TlSnLaSi3O9 in P-1, #2 / ML-HSE06 / estimated Eg^dir: 4.21 eV